Surrogate-model predictions

ML-predicted HSE06 run on germanium, Cd on the Ge sublattice as a nearest neighbour of interstitial C finished: binding energy (Fermi level at the conduction band's bottom) = 0.46 eV
ML-HSE06 run on polar orthorhombic HfO2, silver at a hafnium site next to interstitial nickel finished: pair binding energy for a Fermi level at mid-gap = 1.45 eV